P6/mmm CoSn(10-10) on R3m InSe(0001) by ML-r2SCAN+rVV10 (remark: this method failed a lab check) => W_sep 0.71 J m⁻²
P4/mmm platinum manganese (110) on Im3̄m sodium(111) by ML-r2SCAN+rVV10 (remark: this method failed a lab check) => W_sep 1.62 J m⁻²